formula & method & remark & mass per unit volume [g/cm^3] \\
\hline
Hf$_{0.54}$Al$_{0.28}$Mg$_{0.18}$O$_x$ glass & ML-r2SCAN+rVV10 & a learned potential made the glass & 7.17 \\
amorphous Co50B40Hf10 & ML-r²SCAN & a learned potential made the glass & 9.05 \\
P–Se glass (19 at.% P and 81 at.% Se) & ML-r2SCAN+rVV10 & a learned potential made the glass & 3.92 \\
In$_{0.6}$Mg$_{0.27}$Si$_{0.13}$O$_x$ glass & ML-r2SCAN+rVV10 & a learned potential made the glass & 5.51 \\
silicon aluminum oxynitride glass (Si$_{0.72}$Al$_{0.28}$O$_{0.873}$N$_{0.658}$) & ML-r2SCAN+rVV10 & a learned potential made the glass & 2.83 \\
amorphous Sn69Bi16Ga15 oxide & ML-r2SCAN+rVV10 & a learned potential made the glass & 6.73 \\
Ge–Te–Se glass (33 at.% Ge, 9 at.% Te and 58 at.% Se) & ML-r2SCAN+rVV10 & a learned potential made the glass & 4.35 \\
glassy Co–Zr–P (78 at.% Co, 6 at.% Zr and 16 at.% P) & ML-r²SCAN & a learned potential made the glass & 8.14 \\
Ge–Te–Se glass (15 at.% Ge, 44 at.% Te and 41 at.% Se) & ML-r2SCAN+rVV10 & a learned potential made the glass & 4.94 \\
amorphous Ge31Sc31Se38 & ML-r2SCAN+rVV10 & a learned potential made the glass & 4.53 \\
amorphous Nb53Ti31La16 oxide & ML-r2SCAN+rVV10 & a learned potential made the glass & 4.70 \\
Sn$_{0.38}$In$_{0.24}$Ge$_{0.23}$Al$_{0.15}$O$_x$ glass & ML-r2SCAN+rVV10 & a learned potential made the glass & 5.79 \\
hafnium aluminum lanthanum zirconium oxynitride glass (Hf$_{0.44}$Al$_{0.25}$La$_{0.19}$Zr$_{0.12}$O$_{1.502}$N$_{0.186}$) & ML-r2SCAN+rVV10 & a learned potential made the glass & 7.08 \\
Si$_{0.48}$Zn$_{0.29}$Al$_{0.23}$O$_x$ glass & ML-r2SCAN+rVV10 & a learned potential made the glass & 3.14 \\
Ba$_{0.4}$Ta$_{0.33}$P$_{0.27}$O$_x$ glass & ML-r2SCAN+rVV10 & a learned potential made the glass & 5.54 \\
amorphous Zr76La24 oxide & ML-r2SCAN+rVV10 & a learned potential made the glass & 5.69 \\